Predictions of a model fitted to DFT for known or invented materials.

At the ML-r²SCAN level, amorphous SiO2/HfO2 with an oxide layer of 75% Dy and 25% Mo (remark: a learned potential made the glass; this method failed a lab check; the HfO2 is largely crystalline) shows a shift in threshold voltage of -0.290 V.